Surrogate-model predictions

Compound & Symmetry & Case & Functional & Remark & Result \\
\hline
monoclinic HfO$_{2}$ & - & Sr on the Hf site paired with Co in an interstitial position & ML-predicted HSE06 & - & binding energy (> 0 is attractive) for neutral pair from neutral constituents 5.78 eV \\
sinoite (Si$_{2}$N$_{2}$O) & - & Ag on the Si site paired with a missing O atom & ML-predicted HSE06 & - & binding energy (> 0 is attractive) for Ag$_{\mathrm{Si}}$′′ + v$_{\mathrm{O}}^{×}$ -> (Ag$_{\mathrm{Si}}$–v$_{\mathrm{O}}$)′′ 2.67 eV \\
cubic Y$_{2}$O$_{3}$ & - & Ag on the Y site paired with C on the Y site & ML-predicted HSE06 & - & binding energy (> 0 is attractive) for neutral pair from neutral constituents 4.58 eV \\
HfZrO4 & Pc & Ti on Hf's site next to interstitial Cu, an ordered alloy & ML-HSE06 & shallow levels aren't counted & triple acceptor level (2-/3-) above E$_{v}$ 5.23 eV \\